* (010)-oriented Y6As5Te7 surface in C222: ML-r2SCAN+rVV10 surface formation energy 0.40 J/m²
* (310)-oriented MgZn4Se5 surface in I-4: ML-r2SCAN surface formation energy 0.51 J/m²
* Sb2O3 (diantimony trioxide) in P4_2/nmc, (102) facet: ML-r2SCAN+rVV10 surface formation energy 0.29 J/m²
* (111)-oriented CaMg2Sb2 surface in P2_1/m: ML-r2SCAN+rVV10 surface formation energy 0.55 J/m²
* Mg2TiO3 in C2221, (301) surface: ML-r2SCAN+U surface formation energy 1.45 J/m²
* (01-12)-oriented Co2Al3 surface in P-3m1: ML-r2SCAN surface formation energy 1.90 J/m²
* (01-2)-oriented Y8Sc7SbO24 surface in P-1: ML-r2SCAN surface formation energy 1.19 J/m²
* K2SeS2O6 in P21/c, (102) surface: ML-r2SCAN surface formation energy 0.16 J/m²
* (101)-oriented Ta2Mo2C3 surface in C2/m: ML-r2SCAN surface formation energy 2.06 J/m²
* (001)-oriented Fr2PS5 surface in P-1: ML-r2SCAN+rVV10 surface formation energy 0.20 J/m²
* (210)-oriented Bi2La2SiO8 surface in Pcca: ML-r2SCAN surface formation energy 0.69 J/m²
* MgZnS2 in R3m, (01-18) surface: ML-r2SCAN surface formation energy 0.61 J/m²